Rough figures, taken from calculations and perturbed at random

approximate HSE06 predicts that a vacancy of B next to interstitial H in bulk hexagonal BN has a position of the 0/-1 level above the VBM of 1.78 eV.
approximate HSE06 predicts that an O atom at an interstitial site beside Si substituting for Hf in HfZrO4 (Pc) (an ordered alloy) (remark: some electrons of Si_Hf–O_i(-4) may be the host's own; Si_Hf–O_i(-4) may not be converged) has a E(-2/-4) − E_VBM of 5.42 eV.
approximate HSE06 gives N substituting for O paired with Sc on the Hf site in monoclinic HfO2 (P21/c) a +1/-2 thermodynamic level (from VBM) of 2.53 eV.
approximate HSE06 gives the nearest-neighbour configuration of C on the Al sublattice and the C_O substitutional defect in α-Al2O3 (remark: a level of C_Al–C_O may be missing) a thermodynamic charge transition level (+3/0) from the valence band of 3.18 eV.
approximate HSE06 gives Hf on the La sublattice and a vacancy on the La sublattice side by side in hexagonal La2O3 a (-2/-3) level measured from the valence band maximum of 4.85 eV.
approximate HSE06 predicts that the N vacancy with Ti on the Si sublattice as its nearest neighbour in β-Si3N4 (P63/m) has a 0/-1 level relative to the VBM of 2.88 eV.
approximate HSE06 predicts that the nearest-neighbour configuration of Ga occupying one Al site and Ge occupying one Al site in 2H-AlN has a ε(+1/-1) − E_V of 4.38 eV.
approximate HSE06 predicts that Si substituting for Hf and a single Hf vacancy on neighbouring sites in HfSiO4 (I41/amd) (remark: the host may rearrange around Si_Hf–v_Hf(+2); the host may rearrange around Si_Hf–v_Hf(+1)) has a ε(+2/+1) referenced to the valence band edge of 0.39 eV.
approximate HSE06 gives Mg replacing a Ga atom beside Fe on the Ga site in wurtzite GaN a thermodynamic charge transition level (0/-1) from the valence band of 0.1 eV.
approximate HSE06 predicts that the 1NN complex of an extra O atom between lattice sites with the O interstitial in low quartz (SiO2) has a position of the -1/-2 level above the VBM of 5.11 eV.
approximate HSE06 gives Mg on Si's site next to P on Si's site in 4H-SiC a transition level above valence band (0/-1) of 1.15 eV.
approximate HSE06 gives the Na interstitial paired with Pt substituting for Si at nearest-neighbour distance in diamond cubic Si an energy of the +1/0 transition above the valence band top of -0.32 eV.
approximate HSE06 predicts that the nearest-neighbour configuration of N on the O sublattice and one Al atom in place of a host Zr atom in monoclinic ZrO2 (P21/c) (remark: the host may rearrange around Al_Zr–N_O(0)) has a thermodynamic charge transition level (+2/0) from the valence band of 2.48 eV.
approximate HSE06 predicts that a complex of an iron atom occupying a gallium site and nitrogen substituting for oxygen in beta-Ga2O3 (C2/m) has a transition level above valence band (+1/0) of 1.92 eV.